Surrogate-model predictions

When Fmmm Cs2P3(001) on I-4 BAsO4(100) is calculated with ML-predicted r2SCAN+rVV10, the separation work is 0.6 J/m^2.

We ran ML-predicted r2SCAN+rVV10 on hexagonal Cd(0001)/rhombohedral Ni₃S₂(011̄2) and found that its separation work is 1.7 J/m^2.

We ran ML-predicted r2SCAN+rVV10 on hexagonal BaAgP(0001)/cubic GaAs(111)A and found that its separation work is 0.6 J/m^2.

We ran ML-predicted r2SCAN+rVV10 on cubic LaN(100)/triclinic CaGe₂O₅(010) and found that its separation work is 0.7 J/m^2.

We ran ML-predicted r2SCAN+rVV10 on CaCu5-type ThIr₅(101̄0)/orthorhombic ZrSi(010) and found that its separation work is 4.2 J/m^2.

We ran ML-predicted r2SCAN+rVV10 on Pm-3m MgAu(111) on P21/m PbTi3O7(001) (remark: this method failed a lab check: work of separation) and found that its separation work is 1.5 J/m^2.

When rutile IrO₂(100)/orthorhombic Ru₂Si(001) is calculated with ML-predicted r2SCAN+rVV10, the separation work is 3.3 J/m^2.

We ran ML-predicted r2SCAN+rVV10 on P4/mmm NbIr(101) on Cmcm Fe3Al2Si4(010) and found that its separation work is 3.7 J/m^2.

We ran ML-predicted r2SCAN+rVV10 on hexagonal ScB₂(0001)/orthorhombic Na₂PtO₂(011) (remark: this method failed a lab check: work of separation) and found that its separation work is 1.1 J/m^2.

We ran ML-predicted r2SCAN+rVV10 on fcc Al(100)/hexagonal Zn(0001) and found that its separation work is 1.4 J/m^2.

We ran ML-predicted r2SCAN+rVV10 on Im-3m K(111) on Pm-3m TbMg(100) and found that its separation work is 0.8 J/m^2.

We ran ML-predicted r2SCAN+rVV10 on Fd-3m Bi2Ir2O7(110) on Fm-3m K2S(110) (remark: this method failed a lab check: work of separation) and found that its separation work is 1.2 J/m^2.

When orthorhombic YGe₃(010)/cubic ScAuSn(100) is calculated with ML-predicted r2SCAN+rVV10 (remark: this method failed a lab check: work of separation), the separation work is 1.9 J/m^2.

When the Al(001)/BaWO₄(001) interface is calculated with ML-predicted r2SCAN+rVV10 (remark: this method failed a lab check: a work of adhesion's change between two substrates), the ideal work of separation (W_sep) is 0.6 J/m^2.

When stannite Ag₂ZnSnS₄(001)/zinc-blende ZnTe(100) is calculated with ML-predicted r2SCAN+rVV10, the separation work is 0.7 J/m^2.

We ran ML-predicted r2SCAN+rVV10 on orthorhombic BaPd(111)/trigonal MgBr₂(0001) (remark: this method failed a lab check: work of separation) and found that its separation work is 0.3 J/m^2.